# Neural-network predictions for possibly hypothetical materials (not first-principles results)

Ca8Ge16TeMoO45 (P-42m) was studied in ML-HSEsol, where its predicted band gap equals 2.32 eV.
the interface between CuZn(110) and PbWO4(101) was studied in ML-r2SCAN+rVV10 (remark: this method failed a lab check), where its work of separation equals 0.52 J/m².